Estimates, from a fitted model

For each compound: ML-estimated thermal conductivity [W/(cm K)]; ML-estimated Young's modulus [GPa]; ML-estimated formation enthalpy [eV per atom]; ML-estimated volume per atom [Å³]; ML-estimated melting point [K]
Hf0.2Ti0.8Se2 0.026 57 -1.25 22.2 1394
NaPSrO4 0.020 94 -3.00 12.79 1581
Nd0.5Pr0.5GaO3 0.037 207 -3.05 11.94 1890
Cu3TaS1.23Se2.77 0.026 59 -0.62 21.6 1325
Bi3ErCa4O10 (space group Cm) 0.013 89 -2.51 15.70 1496
Ag3HS 0.0062 37.1 0.00 16.09 811
ZnNa4O3 0.045 66 -1.57 14.40 1193
Na3La2I6Cl3 (space group P-3m1) 0.0057 19.2 -1.88 36.0 784
CdYb2Si2 0.11 105 -0.61 21.1 1519
TbK3 0.20 4.78 0.13 63.0 485
SmNaAs2 0.049 73 -1.03 23.7 1411
GaTi 0.30 192 -0.48 15.97 1736
BiMn2Te2 0.012 42.6 -0.36 27.4 1063
Rb3TaS3.96Te0.04 0.008 18.9 -1.43 32.4 1132
TaTe3 0.061 55 -0.36 27.2 1378
TaDyCe2Li16O16 0.029 139 -2.64 10.60 1439